Machine-learning estimates, not calculations

Crystal	Symmetry	System	Functional	Remark	(3+/+) charge transition level above the VBM [eV]
HfO₂ (hafnium oxide)	Pca2₁	defect pair of a Sn-for-Hf substitution and a Br-for-O substitution	ML-estimated HSE06 hybrid DFT	shallow levels aren't counted	0.66